Rough figures, taken from calculations and perturbed at random

* alpha-quartz SiO2 [P3221], Mg on Si's site next to interstitial H: approximate hybrid DFT (HSE06) (remark: the host may rearrange around Mg_Si–H_i(+1); the host may rearrange around Mg_Si(0)) complex binding energy (Mg(Si)^{0} + H(i)^{+1} -> (Mg(Si)-H(i))^{+1}, positive means attraction) 1.99 eV
* o-HfO2 [Pca21, orthorhombic], oxygen divacancy (Va(O)–Va(O)): approximate hybrid DFT (HSE06) ε(−4/−2) − Ev 4.88 eV
* monoclinic ZrO2, complex of a germanium dopant on a zirconium site and a lanthanum dopant on a zirconium site (Ge(Zr)–La(Zr)): approximate hybrid DFT (HSE06) complex binding energy (neutral defects, positive means attraction) 1.24 eV
* rhombohedral LaAlO3 [R-3c], Mg on Al's site next to Sr on La's site: approximate hybrid DFT (HSE06) complex binding energy (Fermi level at the conduction band minimum, positive means attraction) -0.23 eV
* α-Al2O3 [R-3c, rhombohedral], complex of a vacant oxygen site and a hydrogen interstitial defect (Va(O)–H(i)): approximate hybrid DFT (HSE06) ε(−3/−1) − Ev 7.31 eV
* molybdenite (MoS2) [P63/mmc, hexagonal], complex of a phosphorus dopant on a sulfur site and a tantalum dopant on a molybdenum site (P(S)–Ta(Mo)): approximate hybrid DFT (HSE06) complex binding energy (P(S)^{-1} + Ta(Mo)^{-1} -> (P(S)-Ta(Mo))^{-2}, positive means attraction) -0.61 eV